# Predictions of a model fitted to DFT for possibly hypothetical materials

Formula, Symmetry, Theory, Shear modulus G [GPa]
Cr2CoAlSi2, "P-31m, No. 162", ML-r²SCAN, 107
PdGe3, I4/mmm, ML-r²SCAN, 22.1
Nb2PbC, "P63/mmc, No. 194", ML-r²SCAN, 70
TaZn2InB2N6, Pmn21, ML-r²SCAN, 70
Sc7Co8Sn8Rh6W, "R3, No. 146", ML-r²SCAN, 70
KAgPS3, "C2/m, No. 12", ML-r2SCAN+rVV10, 10.9
Mg3NiO4, I4/mmm, ML-r2SCAN+U, 130
filled skutterudite LaCo4P12, -, ML-r²SCAN, 112
CuAl4, "Cmmm, No. 65", ML-r²SCAN, 44.6
LiTaTi7Cd14O31, Pmc21, ML-GGA-PBEsol, 50
AlZn3InTe6, "P-6m2, No. 187", ML-r²SCAN, 18.3
La2LuTiO5N, "Cmc21, No. 36", ML-r²SCAN, 63
CrNi6Pt, P4/mmm, ML-r²SCAN, 98
MgNiO2, I41/amd, ML-r2SCAN+U, 121
Y6PPo3Se2, "C2/m, No. 12", ML-r2SCAN+rVV10, 41.2
LaPd2Bi2, I4/mmm, ML-r²SCAN, 17.4